Predictions of a model fitted to DFT.

(Ga$_{2}$O$_{3}$)$_{0.422}$(In$_{2}$O$_{3}$)$_{0.141}$(ZnO)$_{0.25}$(SnO$_{2}$)$_{0.188}$ glass
functional: ML-r²SCAN+rVV10
remark: a learned potential made the glass
Young's modulus: 114 GPa

AgAl$_{3}$As$_{2}$S$_{2}$ (space group P-4m2, no. 115), 300 K
functional: ML-r²SCAN+rVV10
isotopically pure lattice thermal conductivity: 2.99 W/(m K)

BaFeGe (space group P2$_{1}$3, no. 198)
functional: ML-r²SCAN+rVV10
estimated band gap: 0.00 eV

TaO$_{2}$(100) (P4$_{2}$/mnm) on a MnPd(110) (P4/mmm) substrate
functional: ML-r²SCAN+rVV10
remark: this method failed a lab check
work of separation: 1.50 J/m²

MgRhGe2 (space group Cmcm), (010) surface
functional: an ML model of the study of adsorption in HSE06+D4 (starting from r²SCAN's structures)
adsorption energy of H by HSE06+D4: -0.07 eV

crystalline CrTc on amorphous Al2O3
functional: ML-r2SCAN
remark: a learned potential made the glass; this method failed a lab check
effective work function: 4.36 eV

CaGeLi$_{2}$O$_{4}$ (space group I-42m, no. 121), lithium vacancy defect
functional: ML-HSE06
remark: further charges may be stable
transition level above valence band (+1/0): 0.47 eV

(Al$_{2}$O$_{3}$)$_{0.25}$(SiO$_{2}$)$_{0.4}$(MgO)$_{0.35}$ glass
functional: ML-r²SCAN with HSE06's shift
remark: a learned potential made the glass; this method failed a lab check
estimated Tauc gap: 5.74 eV